Machine-learning estimates, not calculations

ML-estimated r²SCAN+rVV10 run on VTc(110) on a Nb3Te(111) substrate finished: work of separation (WoS) = 4 J/m²
ML-estimated r²SCAN+rVV10 run on I4/mcm Hf2Si(211) on Fm-3m Pd(100) finished: work of separation (WoS) = 5.2 J/m²
ML-estimated r²SCAN+rVV10 run on Fm-3m ZrN(100) on Cmcm CrB(010) finished: work of separation (WoS) = 2.9 J/m²
ML-estimated r²SCAN+rVV10 run on P-3m1 Nd2O3(0001) on Fddd Sc2S3(001) finished: work of separation (WoS) = 0.9 J/m²
ML-estimated r²SCAN+rVV10 run on WSe2(0001) on a KInTe2(100) substrate finished: work of separation (WoS) = 0.2 J/m²
ML-estimated r²SCAN+rVV10 run on HfB12(110) on a Sc2S3(001) substrate (remark: this method failed a lab check: work of separation) finished: work of separation (WoS) = 1.8 J/m²
ML-estimated r²SCAN+rVV10 run on Li(110) on top of Nb2C(01−12) (remark: this method has passed no lab check, and failed one on pairs that react) finished: interfacial cleavage energy = 2 J/m²
ML-estimated r²SCAN+rVV10 run on CoSn(10-10) on a PbS(111) substrate (remark: this method failed a lab check: work of separation) finished: work of separation (WoS) = 0.9 J/m²
ML-estimated r²SCAN+rVV10 run on PrPt2(111) on a BaNiO3(10-10) substrate (remark: this method failed a lab check: work of separation) finished: work of separation (WoS) = 3.4 J/m²
ML-estimated r²SCAN+rVV10 run on Fm-3m Tl2PtCl6(111) on Fm-3m K2PdCl6(111) finished: work of separation (WoS) = 0.3 J/m²
ML-estimated r²SCAN+rVV10 run on CaCO3(10-14) on a KBrO3(11-20) substrate finished: work of separation (WoS) = 0.5 J/m²
ML-estimated r²SCAN+rVV10 run on Pt6Si5(001) on an Os(0001) substrate finished: work of separation (WoS) = 4.6 J/m²